Estimated by a model fitted to DFT

P-3m1 ZrTe2(0001)/I41md TaP(001) interface / surrogate r2SCAN+rVV10 / interface separation energy: 2.1 J m-2